amorphous In0.6Si0.4O1.46N0.16 on monolayer MoS2 by ML-r2SCAN with hybrid band edges (remark: a learned potential made the glass; this method failed a lab check) -> electron barrier 0.10 eV
interface between La0.9Ca0.1O1.45 and single-layer WS2 by ML-r2SCAN with hybrid band edges (remark: a learned potential made the glass; this method failed a lab check) -> electron barrier 3.42 eV
interface between Ti0.8Al0.2O1.9 and GaN by ML-r2SCAN with hybrid band edges (remark: a learned potential made the glass; this method failed a lab check) -> electron barrier 0.81 eV
interface between Hf0.1Ti0.9O2 and single-layer MoTe2 by ML-r2SCAN with hybrid band edges (remark: a learned potential made the glass; this method failed a lab check) -> electron barrier -0.06 eV
interface between Y0.9Tb0.1S1.5 and InP by ML-r2SCAN with hybrid band edges, after melting in r2SCAN (remark: this method failed a lab check; 4f levels left out) -> electron barrier 1.58 eV
interface between B0.6Sm0.4O1.5 and InAs by ML-r2SCAN with hybrid band edges (remark: a learned potential made the glass; this method failed a lab check; 4f levels left out) -> electron barrier 4.24 eV
interface between Al0.6Hf0.4O1.24N0.31 and InAlAs2 by ML-r2SCAN with hybrid band edges (remark: a learned potential made the glass; this method failed a lab check) -> electron barrier 1.68 eV
interface between Ba0.6Hf0.4O1.4 and 4H-SiC by ML-r2SCAN with hybrid band edges (remark: a learned potential made the glass; this method failed a lab check) -> electron barrier 0.16 eV
amorphous Al0.8Y0.2O1.29N0.14 on monolayer MoS2 by ML-r2SCAN with hybrid band edges (remark: a learned potential made the glass; this method failed a lab check) -> electron barrier 2.52 eV
interface between SrO and InAs by ML-r2SCAN with hybrid band edges (remark: a learned potential made the glass; this method failed a lab check) -> electron barrier 2.41 eV
interface between Al0.8N0.2O1.5 and 4H-SiC by ML-r2SCAN with hybrid band edges (remark: a learned potential made the glass; this method failed a lab check) -> electron barrier 1.01 eV
interface between Ta0.8Lu0.2O2.3 and single-layer MoS2 by ML-r2SCAN with hybrid band edges (remark: a learned potential made the glass; this method failed a lab check) -> electron barrier 1.42 eV